Surrogate-model predictions

polar orthorhombic HfO2, extra, interstitial Cu atom next to a N_i interstitial by estimated HSE06 (remark: shallow levels aren't counted) → transition level above valence band (+1/0) 2.52 eV